Values estimated by a neural network for real and hypothetical materials (not calculations)

Crystal & Space group & Functional & Direction-averaged phonon thermal conductivity of the isotopically pure crystal at 300 K from the Boltzmann transport equation with r2SCAN [W/(m·K)] \\
\hline
SrAs3 & C2/m & ML-r²SCAN & 2.20 \\